amorphous indium-arsenic-tellurium (6 at.% In, 12 at.% As and 82 at.% Te) by ML-r²SCAN+rVV10 (remark: a learned potential made the glass) => tensile modulus 19.7 GPa
monolayer PdSe2 on NbS2 by ML-r²SCAN+rVV10 => unrelaxed W_sep 0.33 J/m²
Ti4ZnBi in Cmmm, (010) surface by ML-r2SCAN => work function 3.99 eV
β-Ga₂O₃ (100) with an YS overlayer by ML-r2SCAN => specific interfacial energy -3.15 J/m²
Re(0001) on Y2Si2O7(110) (thortveitite structure) by ML-r²SCAN+rVV10 with HSE06 band edges => Schottky barrier to the conduction band 2.33 eV
GaSn₂Sb in R3m, rhombohedral by ML-r²SCAN+rVV10 => compression modulus 48.1 GPa
PdCu₂Sn₆(0001) surface in P3̄m1, trigonal by an ML model of the study of adsorption in HSE06+D4 (starting from r²SCAN's structures) => E_ads of H₂O (HSE06+D4) -0.36 eV
amorphous Zn55In34Sn11 oxide by ML-r²SCAN+rVV10 (remark: a learned potential made the glass) => volumetric mass density 6.28 g/cm3
amorphous Ta-doped Al₂O₃ (5 cation % Ta) by ML-r2SCAN (remark: a learned potential made the glass) => formation energy per atom (ΔE_f) -3.09 eV atom⁻¹
PtSi₃As₂ in P1, triclinic, O-for-As substitution (OAs) by ML-HSE06 (remark: further charges may be stable) => (+/0) thermodynamic transition level above the valence band edge 0.43 eV
MnFeSi₅ in Cmmm, orthorhombic by ML-r2SCAN => ω_p 2.12 eV
4H-SiC (0001̄) with a TiFe overlayer by ML-r²SCAN with HSE06 band edges (remark: this method failed a lab check) => Schottky barrier to the conduction band 1.50 eV
Y₄NS₂ in R3̄m, rhombohedral by ML-r2SCAN => shear modulus G 49 GPa
Rb₂ScCuP₂ in P4̄m2, tetragonal by ML-r²SCAN and r²SCAN+rVV10 => total (electronic + ionic) dielectric constant 11.0
Sr₈P₅H in I4̄, tetragonal by ML-r²SCAN+rVV10 => m_h 1.25 m0
TiSe₂–BiOI monolayer interface by ML-r²SCAN+rVV10 => unrelaxed W_sep 0.24 J/m²
Mg (101̄0)–antimonene monolayer interface by ML-r²SCAN+rVV10 with HSE06 band edges (remark: this method failed a lab check) => Schottky barrier to the conduction band 0.65 eV
Ca3HfZr2N6 in C2/m, Nb on Zr's site by ML-r²SCAN with HSE06 band edges (remark: further charges may be stable) => (+/0) thermodynamic transition level above the valence band edge 1.43 eV
Al (001) bonded to VC (001) (rock salt type) by ML-r²SCAN+rVV10 (remark: this method failed a lab check) => ideal work of separation (W_sep) 1.87 J/m²
amorphous silver-niobium-selenium (28 at.% Ag, 25 at.% Nb and 47 at.% Se) by ML-r²SCAN+rVV10 (remark: a learned potential made the glass) => volumetric mass density 6.57 g/cm3
K5Ge3 in C2, (110) surface by ML-r2SCAN => specific surface energy 0.19 J/m²
InSb (110) covered by Al (100) by ML-r²SCAN+rVV10 (remark: this method failed a lab check) => separation work 0.87 J/m²
Co₂TaSi in P2₁, monoclinic by ML-PBEsol => bulk resistivity at room temperature 141 uOhm cm
amorphous germanium-arsenic-sulfur (30 at.% Ge, 26 at.% As and 44 at.% S) by an ML model of a learned potential => volumetric mass density 3.50 g/cm3
CaCdSi₂P₄ in I4̄, tetragonal by ML-r²SCANh (remark: without LO-TO splitting) => highest-frequency Γ mode without LO–TO splitting 499 1/cm
TaSe₂–PtTe₂ monolayer interface by ML-r²SCAN+rVV10 with HSE06 band edges (remark: this method failed a lab check) => Schottky barrier to the conduction band 0.98 eV
Bi₂WO₇(010) surface in Pc, monoclinic, from the bulk band edges by ML-HSE06 => IP 7.56 eV
CaHfO3/AgNb0.25Sb0.75O3 on SrTiO3(001) by an ML model of a dielectric-dependent hybrid + SOC (remark: this method failed a lab check) => CBO (AgNb₀.₂₅Sb₀.₇₅O₃ − CaHfO₃) -3.74 eV
LaCu₂Ga in R3̄m, rhombohedral, neutral Cu-site vacancy (VCu), Cu-rich by ML-r2SCAN => formation energy 0.64 eV
TaNbPbO6 in P21/c by ML-r2SCAN => heat of formation -2.68 eV atom⁻¹
NiCo(TeO₃)₂(001) surface in C2, monoclinic by ML-r²SCAN+U+rVV10 => specific surface energy 0.48 J/m²
PbTi₃O₇ (001) covered by Sc₂C (0001) by ML-r²SCAN+rVV10 (remark: this method failed a lab check) => separation work 3.48 J/m²